Machine-learning estimates (not simulated directly):

We ran ML-r2SCAN+rVV10 with HSE06 band edges on the cubic Ir(100)/cubic InAs(110) interface (remark: this method failed a lab check) and found that its electron barrier is -0.50 eV.

When Pnma CoB(001) on Pm-3m SrZrO3(100) is calculated with ML-r2SCAN+rVV10 with HSE06 band edges (remark: this method failed a lab check), the electron barrier is 2.00 eV.

We ran ML-r2SCAN+rVV10 with HSE06 band edges on the hexagonal Pt2Ge(10-10)/tetragonal BaCu2O2(001) interface (remark: this method failed a lab check) and found that its electron barrier is 1.35 eV.

We ran ML-r2SCAN+rVV10 with HSE06 band edges on P4/mmm MnIr(112) on P4/nmm WO3(001) (remark: this method failed a lab check) and found that its electron barrier is -0.69 eV.